# Learned estimates of DFT results for real and hypothetical materials (not simulated directly)

Al$_3$BC$_3$ [#165] by ML-r2SCAN => mean linear thermal expansion at 300 K 3.8 ppm/K
BiCd2O2(AsO4) [Cmc21], (130) surface, from the bulk band edges by ML-r2SCAN => ionization energy 6.39 eV
AgIn2SbS2 [Cm], carriers: holes by ML-HSE06 with spin-orbit coupling where it matters, averaged at 300 K, over all directions => mean hole mass in HSE06 0.41 mₑ
ML GeS contacted by NiSi$_2$(111) by ML-r²SCAN+rVV10 with HSE06 band edges (remark: this method failed a lab check) => electron barrier 1.12 eV
Ti$_2$BN [#11] by ML-HSE06 => estimated band gap 0.00 eV
GaAsO3 [P21/c], (100) surface by ML-r2SCAN => ionization energy 6.59 eV
amorphous Ba80La20 oxide by ML-r²SCAN+rVV10 (remark: a learned potential made the glass) => density 5.56 g/cm³
Sc$_{15}$Zn$_8$Fe$_7$Ge$_2$C$_7$ [#38] by ML-r2SCAN => plasma frequency 1.49 eV
glassy Sn$_{0.75}$Zr$_{0.25}$O$_{1.33}$N$_{0.44}$ by ML-r²SCAN+rVV10 (remark: a learned potential made the glass) => Young's modulus 121 GPa
Sc$_5$MgAu$_6$ [#71] by ML-r2SCAN => phonon-limited resistivity at 300 K 34.4 μΩ cm
Sr$_4$SeTe$_3$ [#10] by ML-r²SCAN+rVV10 => estimated band gap 2.11 eV
Tl2Y4Te9 [P4/m], (110) surface by ML-r2SCAN => ionization energy 4.95 eV
KPrTe2 [R-3m], at 300 K by ML-r²SCAN+rVV10 => isotopically pure lattice thermal conductivity 2.99 W/(m K)
Ba$_3$Rh$_2$In$_2$ [#57] by ML-r²SCAN+rVV10 => estimated band gap 0.00 eV
film of cubic Ge(110) on cubic BaS(100) by ML-r²SCAN+rVV10 with HSE06 band edges => valence offset (film less substrate) 2.11 eV
WN$_2$ [#187], calculated at 300 K by ML-r2SCAN => isotopically pure lattice thermal conductivity 248 W/(m K)
Ca$_2$NCl [#2] by ML-r²SCAN+rVV10 => shear modulus 35.1 GPa
Ba2F5 [R-3m] by ML-HSE06 => estimated band gap 2.23 eV
AuGa on amorphous ZrO2 with 7 O/nm² between them by ML-r2SCAN (remark: a learned potential made the glass; this method failed a lab check) => effective work function 4.85 eV
Pa$_2$Zn$_3$PtBr$_{18}$ [#12] by ML-r²SCAN+rVV10 => mean electron mass 18.7 m_e
KLa$_2$AlSe$_5$ [#140], H in an interstitial position ($\mathrm{H_{i}}$) by ML-HSE06 (remark: further charges may be stable) => transition level above valence band (+1/0) 1.47 eV
Mg$_5$MoRh$_6$ [#71] by ML-r2SCAN (remark: without LO-TO splitting) => top optical phonon 322 cm-1
LaRh2As [Cmcm] by ML-r2SCAN => energy of formation -1.00 eV/atom
ML InSe contacted by ZrN(100) by ML-r²SCAN+rVV10 => unrelaxed work of separation 1.70 J/m²